Crystal, Space group, Functional, Elastic constant (C33) [GPa]
tetragonal AuNiSc, No. 107, ML-r²SCAN, 201
tetragonal PbIn2Pd5, No. 139, ML-r²SCAN, 161
SrMnN2, P21/c, ML-r²SCAN, 133
BaIr2PdSn4, P3m1, ML-r²SCAN, 115
orthorhombic RuScHo2, No. 62, ML-r²SCAN, 105
Hf11VO24, P1, ML-r2SCAN+U, 364
Ti3Rh2Re, P4/mmm, ML-r²SCAN, 327
orthorhombic AgCuIn2Mg5Sr5, No. 38, ML-r²SCAN, 46
La5Sb4As, I4/mmm, ML-r2SCAN+rVV10, 141
hexagonal GaCoGd3S7, No. 173, ML-r2SCAN and HSE06, 107
MnH10As4O16, Pm, ML-r2SCAN+U, 56
Ti3MnC4, Pmmm, ML-r²SCAN, 515